Approximate values from a learned model for real and hypothetical materials.

ML-r2SCAN gives K2RbSr3F9 [Pnma] an electron effective mass of 0.56 m_e.